Hi all, just a reminder that the ML-estimated polycrystalline Young's modulus of V8Ge2C9N is 320 GPa.